# Machine-learning estimates for known or invented materials

At the ML-DFT (r2SCAN) level, tetragonal Al5SmO9 [P4/ncc] (remark: without LO-TO splitting) shows a top optical phonon of 945 cm⁻¹.
According to ML-DFT (r2SCAN), orthorhombic CdMg7Ba8Ge8 [Cmcm] (remark: without LO-TO splitting) has a top optical phonon of 275 cm⁻¹.
At the ML-r2SCAN+rVV10 level, cubic ZrRb2Br6 [Fm-3m] (remark: without LO-TO splitting) shows a top optical phonon of 235 cm⁻¹.
At the ML-DFT (r2SCAN) level, rhombohedral MoIn6O12 [R-3] (remark: without LO-TO splitting) shows a top optical phonon of 802 cm⁻¹.